Machine-learning estimates, not calculations

We ran ML-predicted r2SCAN+rVV10 on the P4/mmm SrNb4O6(001)/Pm-3m AuZn(100) interface and found that its work of separation is 1.4 J/m².
We ran ML-predicted r2SCAN+rVV10 on the Pm-3m yttrium hexaboride (111)/Fm-3m yttrium monoselenide (100) interface and found that its work of separation is 1.1 J/m².
When the Fm-3m erbium antimonide (100)/Fm-3m manganese selenide (100) interface is calculated with ML-predicted r2SCAN+rVV10 (remark: this method failed a lab check: work of separation), the work of separation is 0.9 J/m².
When Pmmn TaNi3(001) on Fm-3m Co2MnAl(100) is calculated with ML-predicted r2SCAN+rVV10, the work of separation is 4.5 J/m².
When the I4/mmm Gd2BiO2(001)/Pm-3m LaPd3(100) interface is calculated with ML-predicted r2SCAN+rVV10, the work of separation is 3.2 J/m².
When the Cmc21 tungsten diphosphide (010)/P63/mmc Ti2GaC(0001) interface is calculated with ML-predicted r2SCAN+rVV10, the work of separation is 3.8 J/m².
When the P-6m2 molybdenum phosphide (10-10)/P4/mmm BaNb4O6(001) interface is calculated with ML-predicted r2SCAN+rVV10, the work of separation is 1.6 J/m².
When the Pnma BaCu2S2(100)/4H silicon carbide (10-10) interface is calculated with ML-predicted r2SCAN+rVV10, the work of separation is 2.5 J/m².
We ran ML-predicted r2SCAN+rVV10 on the P4/mmm SrNb4O6(001)/P4/mmm MnGa(001) interface and found that its work of separation is 1.7 J/m².
We ran ML-predicted r2SCAN+rVV10 on the P42/mnm chromium dioxide (110)/Cmcm calcium sulfate (100) interface (remark: this method failed a lab check: work of separation) and found that its work of separation is 1 J/m².
When the P63/mmc AlTi4N3(0001)/Fm-3m titanium nitride (100) interface is calculated with ML-predicted r2SCAN+rVV10, the work of separation is 3.2 J/m².
We ran ML-predicted r2SCAN+rVV10 on the I41/amd tin(110)/P-4m2 InGaAs2(100) [zincblende (110)] interface (remark: this method failed a lab check: work of separation) and found that its work of separation is 0.8 J/m².
We ran ML-predicted r2SCAN+rVV10 on P-3m1 Ti2O(01-11) on Fm-3m Ir2P(110) and found that its work of separation is 4.2 J/m².
When P63/mmc YSF(10-10) on Fm-3m Na2O(110) is calculated with ML-predicted r2SCAN+rVV10, the work of separation is 0.8 J/m².
We ran ML-predicted r2SCAN+rVV10 on the Cmcm scandium digermanide (010)/Pm-3m TbZn(100) interface and found that its work of separation is 2.9 J/m².
We ran ML-predicted r2SCAN+rVV10 on the I4/mmm zirconium dihydride (101)/Pm-3m TiRe(110) interface and found that its work of separation is 3.5 J/m².
We ran ML-predicted r2SCAN+rVV10 on Fm-3m YB12(110) on R-3c PrAlO3(11-20) (remark: this method failed a lab check: work of separation) and found that its work of separation is 2.6 J/m².
We ran ML-predicted r2SCAN+rVV10 on the R-3m B13C2(01-12)/I4/mmm RbAgO(101) interface (remark: this method failed a lab check: work of separation) and found that its work of separation is 1.4 J/m².
We ran ML-predicted r2SCAN+rVV10 on the Amm2 La4O4Se3(100)/C2/m bismuth diselenide (10-1) interface and found that its work of separation is 0.8 J/m².
When the I-42m V3S(110)/I4/mmm OsAl2(001) interface is calculated with ML-predicted r2SCAN+rVV10 (remark: this method failed a lab check: work of separation), the work of separation is 3.3 J/m².
When the Imm2 Cu2SnTe3(010)/Pm-3m TiRu(100) interface is calculated with ML-predicted r2SCAN+rVV10, the work of separation is 2.6 J/m².
When nickel(001) on a delafossite-type PtCoO2(11−20) substrate is calculated with ML-predicted r2SCAN+rVV10 (remark: this method has passed no lab check, and failed one on pairs that react), the work of separation is 3.2 J/m².
We ran ML-predicted r2SCAN+rVV10 on potassium(110) on a titanium disilicide (010) (C49 type) substrate (remark: this method has passed no lab check, and failed one on pairs that react) and found that its work of separation is 1 J/m².
When P63/mmc PdTe(10-11) on Cmcm HfTe5(010) is calculated with ML-predicted r2SCAN+rVV10, the work of separation is 0.6 J/m².
When the Pm-3m TbHg(100)/I4/mmm sodium octafluoroprotactinate(V) (110) interface is calculated with ML-predicted r2SCAN+rVV10 (remark: this method failed a lab check: work of separation), the work of separation is 1.5 J/m².
We ran ML-predicted r2SCAN+rVV10 on the Pnnm osmium diphosphide (010)/P2/c Lu2WO6(001) interface and found that its work of separation is 1.3 J/m².
When R-3m Y2C(10-14) on P213 CoSi(110) is calculated with ML-predicted r2SCAN+rVV10, the work of separation is 2.7 J/m².
When RuAl(110) on NaTaO3(010) (orthorhombic perovskite structure) is calculated with ML-predicted r2SCAN+rVV10 (remark: this method failed a lab check: a work of adhesion's change between two substrates), the work of separation is 0.8 J/m².
We ran ML-predicted r2SCAN+rVV10 on the Cmcm CaPtO3(110)/Fm-3m rubidium hexachlorotellurate (110) interface and found that its work of separation is 1 J/m².
When the R-3m KSmS2(10-14)/F-43m cadmium sulfide (110) interface is calculated with ML-predicted r2SCAN+rVV10, the work of separation is 0.7 J/m².
We ran ML-predicted r2SCAN+rVV10 on the Pm-3m TbZn(110)/Pm-3m PdCu3(100) interface and found that its work of separation is 3.3 J/m².
When the P63mc lead iodide (0001)/R-3m thallium antimony telluride (0001) interface is calculated with ML-predicted r2SCAN+rVV10, the work of separation is 0.2 J/m².